Output of a DFT surrogate for real and hypothetical materials:

With ML-r2SCAN meta-GGA, we obtain for RaTm2Zn7Pb21O32 in P2_1/m, #11 an ε_s of 19.
With ML-r2SCAN meta-GGA, we obtain for AlAgSeS in Pna21 an ε_s of 8.
Calculations on AgBSe2 in I-42d, #122 with ML-r2SCAN meta-GGA yield an ε_s of 10.
With ML-r2SCAN meta-GGA, we obtain for Cs2SnF6 in Fm-3m, #225 an ε_s of 5.2.
With ML-r²SCAN+U and HSE06, we obtain for LiTiP2Se7 in P6_3, #173 an ε_s of 10.
Calculations on ordered FeSe0.5S0.5 in P4mm, #99 with ML-r²SCAN+rVV10 and HSE06 yield an ε_s of 12.
Calculations on Rb3CuF7 in P4/mbm, #127 with ML-r²SCAN+U and HSE06 yield an ε_s of 7.
Calculations on ScV3O9 in Cc, #9 with ML-r2SCAN meta-GGA yield an ε_s of 11.
With ML-r2SCAN meta-GGA, we obtain for LaYAl2O6 in R3 an ε_s of 24.
Calculations on Mg2CdSe3 in Cmc2_1, #36 with ML-r2SCAN meta-GGA yield an ε_s of 8.
With ML-PBEsol+U, we obtain for Sr3Y3Cr2Ga3P2O22 in P-1, #2 an ε_s of 16.
With ML-r2SCAN meta-GGA, we obtain for Na4Al3Ge3O12Cl sodalite an ε_s of 4.8.